Surrogate-model predictions for materials that may not exist (not first-principles results).

We ran ML-r2SCAN with HSE06 band edges on a S vacancy in As16S17 (No. 1) (remark: further charges may be stable) and found that its E(1+/0) - E_VBM is 0.3 eV.
When Bi2GeO5 (100) covered by AlGaAs2 (100) [zincblende (110)] is calculated with ML-r2SCAN+rVV10 with HSE06 band edges, the VBM of AlGaAs2 relative to Bi2GeO5 is 2.5 eV.